Learned estimates of DFT results (not calculations)

| Crystal | Space group | Method | Drude plasma frequency [eV] |
|---|---|---|---|
| orthorhombic Y3Co5 | Cmcm | ML-r2SCAN meta-GGA | 1.98 |
| orthorhombic Mo6SiC3 | Cccm | ML-r2SCAN meta-GGA | 3.49 |
| orthorhombic Ca6Ag5Si | Cmmm | ML-r2SCAN meta-GGA | 3.74 |
| Sc4PtAg3 | P4/mmm | ML-r2SCAN meta-GGA | 5.10 |
| PtAuSn4 | P4/mmm | ML-r2SCAN meta-GGA | 5.87 |
| Y4Re3Si5As5W3 | Cmc21 | ML-r2SCAN meta-GGA | 1.49 |
| monoclinic CePt4In | Pm | ML-r2SCAN meta-GGA | 2.57 |
| TaMn2Pd9 | P4/mmm | ML-r2SCAN meta-GGA | 3.57 |